Machine-learning estimates, not calculations

## P42/mnm MgF2(110) on P21/c LaVO4(001)
ML-r²SCAN+rVV10 results
work of separation W_sep: 0.56 J/m2

## ScAl3N4 (010) [wurtzite (11-20)]/Ba3P2O8 (0001)
ML-r²SCAN+rVV10 results
work of separation W_sep: 0.76 J/m2

## TaAs (101)/Ru (10-10)
ML-r²SCAN+rVV10 results
work of separation W_sep: 4.33 J/m2

## Ce (111)/SnO2 (101) stack
ML-r²SCAN+rVV10 results
remark: this method failed a lab check: a work of adhesion's change between two substrates
work of separation W_sep: 5.94 J/m2

## R-3m PtCoO2(0001) on Cmcm Fe3Al2Si4(010)
ML-r²SCAN+rVV10 results
work of separation W_sep: 5.54 J/m2

## CsAu (110)/BaZnO2 (10-12)
ML-r²SCAN+rVV10 results
work of separation W_sep: 0.77 J/m2

## Li (110)/B-ended NbB2 (0001) stack
ML-r²SCAN+rVV10 results
remark: this method has passed no lab check, and failed one on pairs that react
work of separation W_sep: 3.82 J/m2

## rhombohedral Ga2O3 (01-12)/Sr2Ge (001)
ML-r²SCAN+rVV10 results
work of separation W_sep: 1.46 J/m2

## Im-3m Cs(100) on I-4m2 KGa3(112)
ML-r²SCAN+rVV10 results
remark: this method failed a lab check: work of separation
work of separation W_sep: 0.82 J/m2

## CsPbCl3 (100)/SrSe (100)
ML-r²SCAN+rVV10 results
work of separation W_sep: 0.52 J/m2

## AuZn (110)/LuRh2 (110)
ML-r²SCAN+rVV10 results
work of separation W_sep: 3.26 J/m2

## Mo2C (101)/SrMg (110)
ML-r²SCAN+rVV10 results
work of separation W_sep: 2.43 J/m2

## Ti2N (110)/NbO (100)
ML-r²SCAN+rVV10 results
work of separation W_sep: 4.43 J/m2

## Cmcm TiSi2(021) on Pm-3n V3Si(100)
ML-r²SCAN+rVV10 results
work of separation W_sep: 3.69 J/m2

## BaMoO3 (111)/PbClF (001)
ML-r²SCAN+rVV10 results
remark: this method failed a lab check: work of separation
work of separation W_sep: 1.14 J/m2

## ScTaO4 (010)/BaHCl (001)
ML-r²SCAN+rVV10 results
work of separation W_sep: 0.43 J/m2

## Cu (111)/Pd7Se4 (010)
ML-r²SCAN+rVV10 results
work of separation W_sep: 2.55 J/m2

## Co2FeSi (111)/Pd3Te2 (021)
ML-r²SCAN+rVV10 results
work of separation W_sep: 3.26 J/m2

## MgAu (110)/Pt5Se4 (001)
ML-r²SCAN+rVV10 results
work of separation W_sep: 1.77 J/m2

## InP (110)/K2Te (111)
ML-r²SCAN+rVV10 results
work of separation W_sep: 0.21 J/m2

## SrMg2Sb2 (0001)/NaErS2 (0001)
ML-r²SCAN+rVV10 results
work of separation W_sep: 0.64 J/m2

## P-31c Ti3O(0001) on P63mc BeO(10-10)
ML-r²SCAN+rVV10 results
remark: this method failed a lab check: work of separation
work of separation W_sep: 1.98 J/m2

## PtTe (0001)/MoSe2 (0001)
ML-r²SCAN+rVV10 results
remark: this method failed a lab check: work of separation
work of separation W_sep: 0.35 J/m2

## Fd-3m LaNi2(110) on I4/mmm In(001)
ML-r²SCAN+rVV10 results
work of separation W_sep: 2.3 J/m2

## InSe (0001) [P-6m2]/Sr4P2O (001)
ML-r²SCAN+rVV10 results
work of separation W_sep: 0.45 J/m2

## NiAl (110)/Ac (110)
ML-r²SCAN+rVV10 results
work of separation W_sep: 2.09 J/m2

## YH2 (111)/Li (111)
ML-r²SCAN+rVV10 results
work of separation W_sep: 0.9 J/m2

## P63/mmc Cd(0001) on Fm-3m HoAs(100)
ML-r²SCAN+rVV10 results
work of separation W_sep: 0.91 J/m2

## HfRu (100)/Mg (10-11)
ML-r²SCAN+rVV10 results
work of separation W_sep: 3.56 J/m2

## WSi2 (101)/Pt (111)
ML-r²SCAN+rVV10 results
work of separation W_sep: 4.49 J/m2

## TaRu (110)/BiOCl (001)
ML-r²SCAN+rVV10 results
remark: this method failed a lab check: work of separation
work of separation W_sep: 0.84 J/m2

## Bi2O3 (010)/cubic HfO2 (110)
ML-r²SCAN+rVV10 results
work of separation W_sep: 0.86 J/m2